Neural-network predictions (not calculations):

Compound  Space group  Method  Absorptive part of the interband relative permittivity at 2 eV
LaRh2Bi2  Pmmn  ML-DFT (r2SCAN)  14.7
Y2Al17  R-3m  ML-DFT (r2SCAN)  27.8
Mg4Zn2Pd5  P2/m  ML-DFT (r2SCAN)  9.3
SrAgGa2Al  I-4m2, No. 119  ML-DFT (r2SCAN)  17.8
Sr2PdPt4Ga3  P-4m2  ML-DFT (r2SCAN)  15.6
Zr3V8W  P3m1, No. 156  ML-DFT (r2SCAN)  34.1
LaHf2P2  P4/mbm  ML-DFT (r2SCAN)  15.9
CaZn4Cu10Au6  I4/mmm, No. 139  ML-DFT (r2SCAN)  8.8
AgBa5  Cmmm, No. 65  ML-DFT (r2SCAN)  7.9
ScHf4N6  Cmcm  ML-DFT (r2SCAN)  0.98
GdAu2Ca3  P6/mmm, No. 191  ML-DFT (r2SCAN)  10.3
Fe2Ga5  P4/mbm, No. 127  ML-DFT (r2SCAN)  26.2
Ti2Al9Zn2Ir  Pmma, No. 51  ML-DFT (r2SCAN)  30.0
Ca4Pd4S3Br3  P-1, No. 2  ML-r2SCAN+rVV10  3.79
Ni2YSn  P2/c, No. 13  ML-DFT (r2SCAN)  15.1
Ca6OSc  R-3m, No. 166  ML-DFT (r2SCAN)  5.84